Surrogate-model predictions

formula, space group, case, theory, remark, result
monoclinic Ga2O3, -, Na substituting for Ga and a single Ge atom replacing Ga on neighbouring sites, estimated HSE06, shallow levels aren't counted, 0/-1 thermodynamic level (from VBM) 1.03 eV
α-quartz SiO2, -, first-neighbour pair formed by substitutional Zn on the Si site and P on the O sublattice, ML-estimated HSE06, shallow levels aren't counted, ε(+2/+1) referenced to the valence band edge 1.72 eV
monoclinic HfO2, -, Lu_Hf substitutional defect directly beside N at a site normally held by O, ML-estimated HSE06, shallow levels aren't counted, transition level for +5/+4 relative to the VBM 0.33 eV
monoclinic ZrO2, -, first-neighbour pair formed by Se at a site normally held by O and a single In atom replacing Zr, estimated HSE06, shallow levels aren't counted, energy of the +1/-1 transition above the valence band top 1.91 eV
wurtzite BeO, P63mc, Si on O's site next to a vacancy of Be, surrogate HSE06, shallow levels aren't counted, energy of the -2/-4 transition above the valence band top 6.37 eV
bixbyite In2O3, Ia-3, In occupying one O site paired with interstitial C at nearest-neighbour distance, estimated HSE06, shallow levels aren't counted, ε(+7/+3) − E_V 0.72 eV
wurtzite GaN, P63mc, interstitial Be next to a Cr_i interstitial, surrogate HSE06, shallow levels aren't counted, +3/+2 ionization level above the VBM 1.45 eV
β-Si3N4, -, nearest-neighbour pair of one Cr atom in an interstitial position and the Si_N substitutional defect, ML-HSE06, shallow levels aren't counted, transition level above valence band (-1/-2) 5.56 eV